Crystal & Symmetry & Functional & Remark & Minimal lattice thermal conductivity (k_min) [W m⁻¹ K⁻¹] \\
\hline
tetragonal YRhGa5 & P4/mmm, no. 123 & ML-DFT-r2SCAN & probably metallic, and in good metals electrons carry most of the heat & 0.8 \\
triclinic Bi3Te2SbO12 & P1, no. 1 & ML-DFT-r2SCAN & - & 0.9 \\
hexagonal Y3AlAg2In3 & P-62m, no. 189 & ML-DFT-r2SCAN & probably metallic, and in good metals electrons carry most of the heat & 0.62 \\
cubic PaCu3 & Pm-3m, no. 221 & ML-DFT-r2SCAN & probably metallic, and in good metals electrons carry most of the heat & 0.70 \\
Li2Ca2Ta3O10 & I4/mmm & ML-DFT-r2SCAN & probably metallic, and in good metals electrons carry most of the heat & 1.3 \\
triclinic C20H24O2 & P-1, no. 2 & ML-r2SCAN+rVV10 & - & 1.1 \\
Ba2Mg5Fe5 & Pmmm & ML-DFT-r2SCAN & probably metallic, and in good metals electrons carry most of the heat & 0.63 \\
tetragonal BaMg2NiGa & P4/mmm, no. 123 & ML-DFT-r2SCAN & probably metallic, and in good metals electrons carry most of the heat & 0.68 \\
BaSrSc4O4 & Cm & ML-DFT-r2SCAN & probably metallic, and in good metals electrons carry most of the heat & 0.8 \\
cubic Nb6PdCo & Pm-3, no. 200 & ML-DFT-r2SCAN & probably metallic, and in good metals electrons carry most of the heat & 1.0 \\
InAsPd3S6 & P1 & ML-DFT-r2SCAN & - & 0.60 \\
rhombohedral ordered TaI0.75Br2.25O & R3, no. 146 & ML-r2SCAN+rVV10 & - & 0.31 \\
tetragonal Pd5V2 & I4/mmm, no. 139 & ML-DFT-r2SCAN & probably metallic, and in good metals electrons carry most of the heat & 0.9 \\
triclinic AgSb2F12 & P-1, no. 2 & ML-r2SCAN+rVV10 & - & 0.56 \\
tetragonal Hf4AlSi & I422, no. 97 & ML-DFT-r2SCAN & probably metallic, and in good metals electrons carry most of the heat & 0.80 \\
orthorhombic Zr3TiSnPb3Se12 & Pnma, no. 62 & ML-DFT-r2SCAN & - & 0.40 \\
monoclinic Sr2ScVAs4 & P2/m, no. 10 & ML-r2SCAN+rVV10 & probably metallic, and in good metals electrons carry most of the heat & 0.69 \\
trigonal Hf2Cu3PdAl2 & P3m1, no. 156 & ML-DFT-r2SCAN & probably metallic, and in good metals electrons carry most of the heat & 1.0 \\
Y3RhGe3 & C2/m & ML-DFT-r2SCAN & probably metallic, and in good metals electrons carry most of the heat & 0.81 \\
orthorhombic Tl3AsSe4 & Pnma, no. 62 & ML-r2SCAN+rVV10 & - & 0.24 \\
triclinic Ti2H6MnO6P2 & P-1, no. 2 & ML-r2SCAN+rVV10 & - & 1.1 \\
monoclinic Ba2Pt2Ag3 & C2/m, no. 12 & ML-DFT-r2SCAN & probably metallic, and in good metals electrons carry most of the heat & 0.39 \\
PuInSn3Bi24Se5 & R-3m & ML-r2SCAN+rVV10 & probably metallic, and in good metals electrons carry most of the heat & 0.29 \\
monoclinic Cr(BF4)F & C2/c, no. 15 & ML-r2SCAN+U & - & 0.63 \\